Machine-learning estimates, not calculations

Calculations on Pm-3m ScPt3(111) on P6/mmm ScB2(0001) with estimated r²SCAN+rVV10 yield a work of separation W$_{sep}$ of 4.98 J/m^2. With estimated r²SCAN+rVV10, we obtain for a film of HfGe$_2$(010) [Cmcm] on BaTe$_2$(101) [I4/mcm] (remark: this method failed a lab check: work of separation) a work of separation W$_{sep}$ of 1.24 J/m^2.